| compound | space group | system | functional | E<sub>f</sub> (close antisite pair) [eV] |
|---|---|---|---|---|
| BaSrLi2Al2As4 | P-1 | Al and Li on each other's sites, charge: 0 | ML-DFT (r2SCAN) | 1.1 |
| InLa<sub>3</sub>N<sub>2</sub> | P6<sub>3</sub>/mmc, #194 | In–La antisite pair, charge: 0 | ML-DFT (r2SCAN) | 2.7 |
| Ni<sub>3</sub>Zr | P6<sub>3</sub>/mmc, #194 | Ni–Zr antisite pair, charge: 0 | ML-DFT (r2SCAN) | 3.5 |
| Ge<sub>11</sub>Li<sub>8</sub>O<sub>32</sub>Zr<sub>3</sub> | C2/m, #12 | Ge–Zr antisite pair, charge: 0 | ML-DFT (r2SCAN) | 0.8 |
| As<sub>4</sub>Ca<sub>3</sub>Cu<sub>9</sub>O<sub>27</sub>P<sub>2</sub> | P2<sub>1</sub>/c, #14 | Cu–Ca antisite pair, charge: 0 | ML-r²SCAN+U | 1.7 |
| K<sub>2</sub>MgO<sub>2</sub> | Ibam, #72 | Mg–K antisite pair, charge: 0 | ML-r²SCAN+U | 2.1 |
| Mg2SiO4 | Pnma | Mg and Si on each other's sites, charge: 0 | ML-r²SCAN+U | 3.8 |
| Ba<sub>3</sub>NSb | P6<sub>3</sub>/mmc, #194 | Ba–Sb antisite pair, charge: 0 | ML-r²SCAN+rVV10 | 6.6 |
| Ce<sub>3</sub>NiO<sub>3</sub> | C2/m, #12 | Ni–Ce antisite pair, charge: 0 | ML-DFT (r2SCAN) | 4.6 |
| InS<sub>3</sub>Si | P-31m, #162 | In–Si antisite pair, charge: 0 | ML-r²SCAN+rVV10 | 2.9 |
| As<sub>3</sub>PSn<sub>2</sub>Zn<sub>2</sub> | C2, #5 | Zn–Sn antisite pair, charge: 0 | ML-DFT (r2SCAN) | 0.6 |
| CaO<sub>4</sub>Pd<sub>3</sub> | Pm-3n, #223 | Pd–Ca antisite pair, charge: 0 | ML-DFT (r2SCAN) | 3.6 |
| In<sub>5</sub>MgRh | P4/mmm, #123 | In–Rh antisite pair, charge: 0 | ML-DFT (r2SCAN) | 1.7 |
| C<sub>2</sub>N<sub>2</sub>OSi<sub>4</sub> | Pnma, #62 | N–C antisite pair, charge: 0 | ML-DFT (r2SCAN) | 0.2 |
| CuNbO2 | P21/m | Cu and Nb on each other's sites, charge: 0 | ML-DFT (r2SCAN) | 3.4 |
| S<sub>5</sub>VZn<sub>4</sub> | P1, #1 | V–Zn antisite pair, charge: 0 | ML-r²SCAN+rVV10 | 1.3 |
| BaNa<sub>2</sub>Nb<sub>2</sub>O<sub>7</sub> | Imm2, #44 | Na–Ba antisite pair, charge: 0 | ML-DFT (r2SCAN) | 0.8 |
| Zr2In3Ru | P63/mmc | Ru and In on each other's sites, charge: 0 | ML-DFT (r2SCAN) | 1.0 |
| Ti4Ga2Pt3C4 | R-3m | Ti and C on each other's sites, charge: 0 | ML-DFT (r2SCAN) | 4.5 |
| Sc4Re7Ge6 | Im-3m | Ge and Re on each other's sites, charge: 0 | ML-DFT (r2SCAN) | 2.0 |
| AsY<sub>6</sub>Zn<sub>23</sub> | Fm-3m, #225 | Y–Zn antisite pair, charge: 0 | ML-DFT (r2SCAN) | 2.8 |
| Al<sub>3</sub>Ir<sub>5</sub> | Pbam, #55 | Al–Ir antisite pair, charge: 0 | ML-DFT (r2SCAN) | 1.2 |
| GeO<sub>5</sub>Y<sub>2</sub> | C2/c, #15 | Ge–Y antisite pair, charge: 0 | ML-DFT (r2SCAN) | 3.3 |
| Mg<sub>2</sub>PtSrZn | I4mm, #107 | Zn–Pt antisite pair, charge: 0 | ML-DFT (r2SCAN) | 0.5 |